Estimates, from a fitted model

# ML-estimated total thermal conductivity [W/mK]; ML-estimated enthalpy of formation ΔH_f [eV/atom]; ML-estimated mean atomic volume [Å³]
MgSiN2Yb0.008Ga0.012O0.03 = 19.3, -1.42, 10.7
Fe0.99Ni0.08S1.2Se0.8 = 5.1, -0.46, 15.4
K2GeO3 = 2.52, -2.08, 17.2
InAs0.19Sb0.81 = 5.6, -0.17, 33
barium zinc silver antimonide (Ba2ZnAg6Sb4) = 6.0, -0.41, 25
Li3PrP2 = 2.68, -1.13, 17.3
lithium scandium gadolinium fluoride (Li2ScGdF8) = 3.58, -3.99, 11.8
Co12Te2P7 = 3.99, -0.52, 12.6